Estimated by a model fitted to DFT

ML-predicted HSE06 gives aluminum replacing a hafnium atom next to lutetium at a hafnium site in monoclinic HfO2 (P21/c) an equilibrium binding energy at the conduction band's bottom of -0.01 eV.

ML-estimated HSE06 gives the Al monovacancy paired with the Al vacancy at nearest-neighbour distance in alpha-Al2O3 a binding energy of the complex formed via v_Al(+1) + v_Al(+1) → v_Al–v_Al(+2) of 0.97 eV.

estimated HSE06 gives substitutional Cu on the Si sublattice paired with substitutional Cu on the Si sublattice in low quartz (SiO2) a binding energy (positive if they attract) (Cu_Si(-1) + Cu_Si(0) → Cu_Si–Cu_Si(-1)) of 1.83 eV.

ML-estimated HSE06 gives a nearest-neighbor pair of a Mn_i interstitial and a F atom occupying a N site in wurtzite GaN (P63mc) a binding energy (positive if they attract) (F_N(+1) + Mn_i(0) → F_N–Mn_i(+1)) of 1.04 eV.

ML-predicted HSE06 gives Ta substituting for B and Si on the As sublattice side by side in zinc-blende BAs a Fermi-level-dependent binding energy at the conduction band's bottom of 0.16 eV.

ML-estimated HSE06 predicts that a vacancy left by a missing C atom directly beside a single I atom replacing Si in 4H-SiC has a binding energy (Fermi level at the conduction band's bottom) of 3.68 eV.

ML-estimated HSE06 predicts that C at a site normally held by As next to a single Ti atom replacing Ga in zinc-blende GaAs (F-43m) has a charge-neutral pair binding energy of 1.05 eV.

estimated HSE06 predicts that a complex of the C-on-O substitution and Ca substituting for Hf at nearest-neighbour separation in Hf0.5Zr0.5O2 in hafnia's polar orthorhombic form, with Hf and Zr in alternate (001) planes has a fixed-charge binding energy (q = -4) of -1.23 eV.